Surrogate-model predictions

Co₂FeGa(100)/lead fluoride (110) by estimated r2SCAN+rVV10 (remark: this method failed a lab check: work of separation) → ideal work of separation (W_sep) 0.96 J m⁻²
PdHg(111)/Ba₂PdF₆(100) by estimated r2SCAN+rVV10 (remark: this method failed a lab check: work of separation) → ideal work of separation (W_sep) 0.61 J m⁻²
potassium azide (100)/NaHoS₂(0001) by estimated r2SCAN+rVV10 → ideal work of separation (W_sep) 0.3 J m⁻²
molybdenum monocarbide (101̄1)/barium orthovanadate (0001) by estimated r2SCAN+rVV10 (remark: this method failed a lab check: work of separation) → ideal work of separation (W_sep) 0.68 J m⁻²
magnesium antimonate (001)/ScPtSb(100) by estimated r2SCAN+rVV10 → ideal work of separation (W_sep) 3.36 J m⁻²
MnPd(110)/Cu₃Sn(100) by estimated r2SCAN+rVV10 → ideal work of separation (W_sep) 2.71 J m⁻²
NdZn(110)/copper indium diselenide (110) by estimated r2SCAN+rVV10 (remark: this method failed a lab check: work of separation) → ideal work of separation (W_sep) 1.71 J m⁻²
platinum diselenide (0001)/trititanium aluminide (0001) by estimated r2SCAN+rVV10 → ideal work of separation (W_sep) 2.05 J m⁻²
Pm-3m FeNi3(111) on Pm-3m YPt3(111) by estimated r2SCAN+rVV10 → ideal work of separation (W_sep) 3.58 J m⁻²
CuPd(110) on hafnium carbide (001) by estimated r2SCAN+rVV10 (remark: this method has passed no lab check, and failed one on pairs that react) → separation work 2.85 J m⁻²
VRh₃(100)/yttrium dodecaboride (100) by estimated r2SCAN+rVV10 → ideal work of separation (W_sep) 6.13 J m⁻²
bismuth diselenide (100)/Cu₂HgSiTe₄(110) by estimated r2SCAN+rVV10 → ideal work of separation (W_sep) 0.64 J m⁻²
Nb₃Te₄(101̄0)/cubic zinc sulfide (100) by estimated r2SCAN+rVV10 (remark: this method failed a lab check: work of separation) → ideal work of separation (W_sep) 0.91 J m⁻²
P63/mmc Ti2GaC(0001) on P21/c TaON(100) by estimated r2SCAN+rVV10 (remark: this method failed a lab check: work of separation) → ideal work of separation (W_sep) 3.95 J m⁻²
MnIr(110)/molybdenum(100) by estimated r2SCAN+rVV10 → ideal work of separation (W_sep) 4.65 J m⁻²
ruthenium(101̄0)/TbHg(110) by estimated r2SCAN+rVV10 → ideal work of separation (W_sep) 3.7 J m⁻²